Output of a DFT surrogate for possibly hypothetical materials:

La4Mg12Sb3As9 in P1, at 300 K | ML-r²SCAN+rVV10 | isotopically pure lattice thermal conductivity: 2.44 W/(m K)
Cu2 O10 Ru1 Sr3 Y2 in C2/m, at 300 K | ML-r2SCAN | isotopically pure lattice thermal conductivity: 3.3 W/(m K)
Ga1 Rh1 S3 in P61, at 300 K | ML-r2SCAN | isotopically pure lattice thermal conductivity: 17.4 W/(m K)
lithium selenide in Pnma, at 300 K | ML-r²SCAN+rVV10 | isotopically pure lattice thermal conductivity: 1.74 W/(m K)
Cd1 Mg1 P2 S3 Te1 in Cm | ML-r2SCAN | mean lattice thermal conductivity with one isotope of each element at 300 K by the Boltzmann equation in r2SCAN: 2.05 W/(m K)
ZnSc2Se4 in Fd-3m | ML-r2SCAN | mean lattice thermal conductivity with one isotope of each element at 300 K by the Boltzmann equation in r2SCAN: 6.5 W/(m K)
F9 Rb3 Ru2 in P63/mmc, at 300 K | ML-r²SCAN+rVV10 | isotopically pure lattice thermal conductivity: 0.99 W/(m K)
Li2MgZnP2 in I-42d | ML-r2SCAN | mean lattice thermal conductivity with one isotope of each element at 300 K by the Boltzmann equation in r2SCAN: 4.3 W/(m K)